Output of a DFT surrogate:

| compound | space group | method | remark | result |
|---|---|---|---|---|
| Fr1 Mg4 Sb3 | P4/mmm | ML-r2SCAN+rVV10 | - | elastic shear modulus 15.8 GPa |
| amorphous B46Co42Si12 | - | ML-r²SCAN | a learned potential made the glass | mass per unit volume 6.58 g cm⁻³ |